According to ML-r²SCAN, KAl11O17 (P63/mmc) (temperature: 300) has a κL (avg., isotopically pure, 300 K, r2SCAN-BTE) of 8 W m⁻¹ K⁻¹. According to ML-r2SCAN+rVV10, Tl4PuS4 (C2/m) (at 300 K) has a κL (isotopically pure) of 0.7 W m⁻¹ K⁻¹. According to ML-r²SCAN, AlSr2AgS4 (I-4) (temperature: 300) has a κL (avg., isotopically pure, 300 K, r2SCAN-BTE) of 0.6 W m⁻¹ K⁻¹. At the ML-r²SCAN level, AlLiO2 (R-3m) (temperature: 300) shows a κL (avg., isotopically pure, 300 K, r2SCAN-BTE) of 25 W m⁻¹ K⁻¹. According to ML-r2SCAN+rVV10, AgPS3 (Fd-3) (temperature: 300) has a κL (avg., isotopically pure, 300 K, r2SCAN-BTE) of 0.5 W m⁻¹ K⁻¹. According to ML-r²SCAN, SnTlAgS4 (Imma) (at 300 kelvin) has a κL (isotopically pure) of 1.6 W m⁻¹ K⁻¹. According to ML-r2SCAN+rVV10, MgAg2SiTe4 (I-4) has a κL (avg., isotopically pure, 300 K, r2SCAN-BTE) of 0.8 W m⁻¹ K⁻¹. According to ML-r²SCAN, B4COCl6 (Pnma) has a κL (avg., isotopically pure, 300 K, r2SCAN-BTE) of 1.6 W m⁻¹ K⁻¹. According to ML-r2SCAN+rVV10, BeMgSi2P4 (I-42m) (temperature: 300) has a κL (avg., isotopically pure, 300 K, r2SCAN-BTE) of 49 W m⁻¹ K⁻¹. At the ML-r²SCAN level, Al2CaSiO6 (Cc) (at 300 kelvin) shows a κL (isotopically pure) of 9 W m⁻¹ K⁻¹. According to ML-r2SCAN+rVV10, Ca3BaS4 (P63/mmc) (at 300 kelvin) has a κL (isotopically pure) of 6 W m⁻¹ K⁻¹. According to ML-r2SCAN+rVV10, C12H11ClFeO (P-1) (at 300 kelvin) has a κL (isotopically pure) of 1.8 W m⁻¹ K⁻¹. At the ML-r²SCAN level, Bi7ScO12 (I212121) (at 300 kelvin) shows a κL (isotopically pure) of 1.1 W m⁻¹ K⁻¹. At the ML-r²SCAN level, Rb4Tl2Ga2Bi8P4Ru (P-1) (temperature: 300) shows a κL (avg., isotopically pure, 300 K, r2SCAN-BTE) of 0.4 W m⁻¹ K⁻¹. According to ML-r²SCAN, GeSeS (P21/c) (at 300 kelvin) has a κL (isotopically pure) of 2.3 W m⁻¹ K⁻¹. According to ML-r2SCAN+rVV10, Pb2SeO (R3m) (at 300 kelvin) has a κL (isotopically pure) of 1.4 W m⁻¹ K⁻¹. According to ML-r²SCAN, NaLiHgSe2 (C2/m) (temperature: 300) has a κL (avg., isotopically pure, 300 K, r2SCAN-BTE) of 0.7 W m⁻¹ K⁻¹. At the ML-r²SCAN level, K2HgGeTe4 (I-42m) (temperature: 300) shows a κL (avg., isotopically pure, 300 K, r2SCAN-BTE) of 0.6 W m⁻¹ K⁻¹. At the ML-r²SCAN level, Ag3Cu4Np4LiS12 (P-1) shows a κL (avg., isotopically pure, 300 K, r2SCAN-BTE) of 0.8 W m⁻¹ K⁻¹. According to ML-r²SCAN, CaCuP2O7 (P21/c) (at 300 K) has a κL (isotopically pure) of 2.6 W m⁻¹ K⁻¹. According to ML-r2SCAN+rVV10, Ag2CdZn3In2Po8 (P1) has a κL (avg., isotopically pure, 300 K, r2SCAN-BTE) of 1.3 W m⁻¹ K⁻¹. At the ML-r2SCAN+U level, NiMnK2Se4O15 (P-1) (at 300 kelvin) shows a κL (isotopically pure) of 1.0 W m⁻¹ K⁻¹. According to ML-r²SCAN, GaCuTeS (P-1) (temperature: 300) has a κL (avg., isotopically pure, 300 K, r2SCAN-BTE) of 6 W m⁻¹ K⁻¹. According to ML-r²SCAN, Li3Ca2US6 (C2/m) has a κL (avg., isotopically pure, 300 K, r2SCAN-BTE) of 2.2 W m⁻¹ K⁻¹.